A fitted model's guesses for possibly hypothetical materials (not first-principles results):

formula, space group, case, functional, remark, result
Li3TaO4, P2/c, -, ML-r²SCAN, without LO-TO splitting, top optical phonon 811 cm-1
cubic ScPdSb (110) deposited on hexagonal MoS2 (0001), -, -, ML-r²SCAN+rVV10 with HSE06 band edges, -, valence offset (film less substrate) 1.1 eV
β-Al0.5Ga1.5O3/β-Al0.5In0.25Ga1.25O3 on β-Al0.75Ga1.25O3(−201), -, -, an ML model of a dielectric-dependent hybrid+SOC, this method failed a lab check, electron barrier from the first layer into the second -0.1 eV
NaNbO3/AgSbO3 on SrTiO3(001), -, -, an ML model of a dielectric-dependent hybrid+SOC, this method failed a lab check, hole barrier from the first layer into the second -0.8 eV
YMn3(RuO3)4, R3, 300 K, ML-r²SCAN+U, -, isotopically pure lattice thermal conductivity 5 W/(m K)
zinc metastannate, R3c, antimony-for-tin substitution (Sb_Sn), ML-HSE, further charges may be stable, transition level above valence band (+1/0) 3.2 eV
Cs2NaLuH6, Fm-3m, (551) surface plane, ML-r²SCAN, -, ionization energy 4.2 eV
tetragonal CuInS2 (110) with a tetragonal WSi2 (101) overlayer, -, -, ML-r²SCAN+rVV10, this method failed a lab check, work of separation 1.4 J/m²
tetragonal TeO2 (110) deposited on rock-salt LiF (100), -, -, ML-r²SCAN+rVV10 with HSE06 band edges, -, valence offset (film less substrate) 2.9 eV
Ba5Ti3RhO12, C2/m, -, ML-HSE, -, electronic permittivity 4.7
Re3Ba on amorphous HfO2, -, -, ML-r²SCAN, a learned potential made the glass, unrelaxed work of separation 2.1 J/m²
Nb0.34In0.3W0.19Zn0.17O2.04 glass, -, -, ML-r²SCAN, a learned potential made the glass, static dielectric constant 17